ML-HSE predicts that KScW2O8 in P-3m1 has an estimated lowest direct bandgap of 5.92 eV.